Estimated by a model fitted to DFT

Task: estimate the ML-estimated r2SCAN+rVV10 result for Pm-3m TbHg(100) on Fm-3m Rh(100).
Answer: work of separation per unit area 4.5 J/m²

Q: What does ML-estimated r2SCAN+rVV10 give for the W₂C(010)/Li(110) interface?
A: The work of separation per unit area is 2.8 J/m².

Task: estimate the ML-estimated r2SCAN+rVV10 result for the HfTe₂(0001)/HfS₃(001) interface (remark: this method failed a lab check: work of separation).
Answer: work of separation per unit area 0.3 J/m²

Q: What does ML-estimated r2SCAN+rVV10 give for the Sr₂Ru₃O₁₀(101̄)/KF(100) interface (remark: this method failed a lab check: work of separation)?
A: The work of separation per unit area is 0.5 J/m².

Q: What does ML-estimated r2SCAN+rVV10 give for Fd-3m LaMg2(111) on I41/amd NbBO4(100) (remark: this method failed a lab check: work of separation)?
A: The work of separation per unit area is 2.4 J/m².

Q: What does ML-estimated r2SCAN+rVV10 give for Ni(111) in contact with Zr-terminated orthorhombic perovskite-structured SrZrO₃(101) (remark: this method failed a lab check: a work of adhesion's change between two substrates)?
A: The interface separation energy is 1.6 J/m².

Task: estimate the ML-estimated r2SCAN+rVV10 result for the Y₂C(0001)/VP(101̄0) interface.
Answer: work of separation per unit area 2.7 J/m²

Task: estimate the ML-estimated r2SCAN+rVV10 result for the Y₃Ge₅(001)/BaNb₇O₉(001) interface.
Answer: work of separation per unit area 1.2 J/m²

Q: What does ML-estimated r2SCAN+rVV10 give for La(001) in contact with N-terminated ε-Fe2N-structured Ta₂N(112̄1) (remark: this method has passed no lab check, and failed one on pairs that react)?
A: The interface separation energy is 2.5 J/m².

Q: What does ML-estimated r2SCAN+rVV10 give for Pnma Ni2Si(101) on Fm-3m Au(111)?
A: The work of separation per unit area is 2.7 J/m².

Q: What does ML-estimated r2SCAN+rVV10 give for the cubic TaN(100)/Ag₂BaSnS₄(001) interface (remark: this method failed a lab check: work of separation)?
A: The work of separation per unit area is 1.2 J/m².

Q: What does ML-estimated r2SCAN+rVV10 give for the Ti₂AlN(0001)/BaCu₂S₂(101) interface (remark: this method failed a lab check: work of separation)?
A: The work of separation per unit area is 3 J/m².